- GaAuCl4 in I-4, no. 82: ML-r2SCAN + spin-orbit coupling k-linear spin-splitting coefficient of the valence band 0.142 eV Å
- CuLa3GeS7 in P63, no. 173, N substitutional on S, growth conditions giving the lowest defect formation energy: ML-r2SCAN with HSE06 band edges (remark: further charges may be stable) defect formation energy at the valence band maximum (q = -1) 3.6 eV
- Cu4TiZr2Si4 in Immm, no. 71: ML-r2SCAN reflectance at 450 nm 51 %
- BaNaAs in P-6m2, no. 187, at T = 300 K: ML-r2SCAN+rVV10 lattice thermal conductivity including grain-boundary scattering (100 nm grains) 1.9 W/(m K)